trisodium phosphate [Pmn2_1, No. 31] by ML-HSE → sub-gap reflectivity R 0.037
Mg4TiGeO8 [F-43m, No. 216] by ML-r²SCAN+U and HSE06 → sub-gap reflectivity R 0.08
Pb3GaS4Cl [Pnma, No. 62] by ML-r²SCAN and r²SCAN+rVV10 → sub-gap reflectivity R 0.22
ZnInAlTe3S [P1, No. 1] by ML-r²SCAN and r²SCAN+rVV10 → sub-gap reflectivity R 0.21